Calculated results with some random noise added

Crystal, Symmetry, Case, Functional, Remark, Result
HfO2, Pca21, "interstitial Ar atom in the 0 charge state, polar orthorhombic", approximate r2SCAN, -, activation energy for migration (along [1 0 0]) 1.6 eV
wurtzite GaN, -, Si at a Ga site beside F at a N site, approximate HSE06, -, binding energy with the Fermi level at mid-gap -0.96 eV
bixbyite In2O3, Ia-3, Mg_In-V_In complex, approximate HSE06, Mg_In–v_In(-4) may not be converged, transition level for -3/-4 relative to the VBM 2.11 eV
diamond, -, As on C's site next to interstitial C, approximate HSE06, -, pair binding energy (As_C(+1) + C_i(-1) → As_C–C_i(0)) 4.06 eV